Estimates, from a fitted model

Table. ML-estimated electrical resistivity ρ [microhm-centimetres].
HfScP2 42.7
NiB2Rh2N 74
Sr2Ir3O9 227
CePtIn3.2Zn0.8 37.3